Estimates, from a fitted model

# ML-estimated static relative permittivity; ML-estimated maximum zone-centre phonon frequency [cm⁻¹]
ZnAlGeO4(OH): 7.7, 1864
Cu1.92Ni0.08O: 7.5, 622
GdMgFeO4: 16.9, 687
NaSi0.93Ge0.07: 15.2, 483
Al0.46Sc0.54N: 22.8, 744
Ba3Ni2O5: 16.4, 614
cubic Mg0.84Fe0.16O (Fm-3m, No. 225): 10.4, 545
hexagonal BaHf(GeS3)3 (P-6c2, No. 188): 10.9, 453
GdMgS3: 16.8, 371
YTaTi0.6C0.4O6: 21.9, 1171
Ni4As2O9: 8.0, 823
AgSiGaO4: 6.7, 1019
Tb2BaCuO5: 17.7, 669
Ba6Ga2Ge4S17: 10.5, 454
Sr6Cu7Te3Se2O26: 10.3, 847
Ta2Fe4O11: 26.9, 813